Estimates, from a fitted model

For each compound: ML-estimated volume per atom [Å³]; ML-estimated bulk modulus [GPa]; ML-estimated rigidity [GPa]
Bi5Nd2F21 | 14.24 61 30
AgC6H6SO2 | 10.97 15.3 6.8
Sn7Rb2 | 34.1 25.6 11
CoMnGaF7 | 12.30 81 34
Pd3Sm5O16 | 12.42 148 64
AuGd3S6 | 21.9 78 34
KNO2.97Cl0.03 | 15.78 16.9 8
V6H3FNO | 9.04 171 90